formula & space group & theory & average electron effective mass [m_0] \\
\hline
Cs(NH3)2NH2 & C2221 & ML-r²SCAN+rVV10 & 0.5 \\
Ca(ClO4)2·4H2O & P-1 & ML-r²SCAN+rVV10 & 0.6 \\
SnBeTl$_2$F$_6$ & P1 & ML-DFT (r2SCAN) & 0.9 \\
Mg$_2$BaSb$_2$Te$_3$As$_2$ & P-1 & ML-r²SCAN+rVV10 & 0.4 \\